All values below are estimates from a machine-learned model of what the named method would give, not calculations or measurements. Some random noise has been added.

Method: ML-predicted DFT (r2SCAN); property: interface segregation energy (lowest-energy interface site minus semiconductor bulk site); structure: the FeGe/Ge(110) heterointerface hosting the Ag_i defect (remark: an idealized interface); value: -2.2 eV.
In the ML-predicted hybrid DFT (HSE06) description of an interstitial Zr atom complexed with a Nb substitutional in germanium (Ge), the pairing energy (neutral defects, energy released on pairing) is 1.6 eV.
ML-predicted hybrid DFT (HSE06) predicts the binding energy (positive if they attract) (between neutral defects) for a N–Cr defect pair (N_i–Cr_i) in cubic boron arsenide to be 1.7 eV.
In this work, the interfacial segregation energy for a single H interstitial at the boundary between Si(001) and a film of Nb₃Ge (remark: an idealized interface) at the ML-predicted DFT (r2SCAN) level is -1.9 eV.
For reference, the ML-predicted DFT (r2SCAN) relaxed separation work (lower of the values for leaving the impurity on the film or on the substrate) for the interface between Cu(001) and ZrC(110) (rock salt type) containing O impurities at 7.0e14 cm⁻² (remark: not checked against measurements) is 1.7 J/m^2.
The predicted pairing energy for neutral defects (energy released on pairing) for a fluorine interstitial defect neighboring a carbon interstitial defect (Fᵢ–Cᵢ) in α-tin monoxide, using ML-predicted hybrid DFT (HSE06), is 1.7 eV.
Checked the ML-predicted DFT (r2SCAN) interface segregation energy for an interface between ZrB₁₂ (relaxed from COD 8100741) and Si(110) containing an interstitial Ta atom (remark: an idealized interface) and got -2.48 eV.
The ML-predicted DFT (r2SCAN) value of the best-site segregation energy for Cr at an interstitial site located at the Si(001)/TaC boundary (remark: an idealized interface) is about -2.3 eV.
Here the complex binding energy (> 0 is attractive) for neutral defects for Cu_i-Sn_Zr in zircon-type ZrSiO4 is given by ML-predicted hybrid DFT (HSE06) as 0.8 eV.
The impurity-modified work of separation that ML-predicted DFT (r2SCAN) assigns to NiAl(110) deposited over 5.5e14 atoms/cm² of Mg on HfO₂(111) (baddeleyite structure) (remark: not checked against measurements) is 0.9 J/m^2.
Evaluating the impurity-modified work of separation for Al(111) on LaB₆(111) (calcium hexaboride type) with 4.5 F atoms per square nanometre between them (remark: this method has passed no lab check, and failed one on pairs that react) with ML-predicted r2SCAN+rVV10 gives 1.1 J/m^2.
If ML-predicted hybrid DFT (HSE06) is used for As on W's site next to Sb on S's site in 2H-WS2 (P63/mmc), the resulting binding energy of the complex (neutral pair from neutral constituents, isolated defects minus complex) is about 0.0 eV.
We report the ML-predicted hybrid DFT (HSE06) binding energy (positive if they attract) (between neutral defects) for a pair made of a Pt interstitial and a Sc-for-Si substitution in alpha-quartz SiO2 (P3_221) as 6.3 eV.
For reference, the ML-predicted r2SCAN+rVV10 relaxed film-substrate work of separation for an interface holding 3.5e14 atoms/cm² of C between Rh(111) and LiF(001) (rock salt type) (remark: this method failed a lab check: a work of adhesion's change between two substrates) is about 0.4 J/m^2.
The ML-predicted hybrid DFT (HSE06) value of the binding energy (positive if they attract) (between neutral defects) for a vacancy of In next to Si on In's site in InGaZnO4 (P2/m, an ordered alloy) is about 2.7 eV.
Q: What is the ML-predicted DFT (r2SCAN) segregation energy (dopant energy at the best interface site minus that inside the semiconductor) for an interstitial vanadium atom in the interfacial region of La₃Sn₇/SiGe(001) (remark: an idealized interface)? A: -1.45 eV.
